Surrogate-model predictions for real and hypothetical materials (not first-principles results).

When a TiAl/4H-SiC (0001̄) Schottky contact is calculated with ML-r²SCAN with HSE06 band edges (remark: this method failed a lab check), the Schottky barrier Φn is 0.9 eV.